Neural-network predictions for possibly hypothetical materials (not simulated directly)

When monoclinic magnesium molybdenum oxide Mg3Mo7O24 in P21, #4 is calculated with ML-r²SCAN+U and HSE06, the static ε_r is 7.
We ran ML-r²SCAN on orthorhombic Sm3NO3 in Pnma, #62 and found that its hole mass is 1.9 m_0.
When monoclinic Cs20As4PoS15F8 in Cm, #8 is calculated with ML-r²SCAN, the E_form is -1.6 eV atom⁻¹.
When cubic MgSe (100)/orthorhombic Sr2PdO3 (001) is calculated with ML-r²SCAN+rVV10 (remark: this method failed a lab check), the work of separation per unit area is 0.6 J/m^2.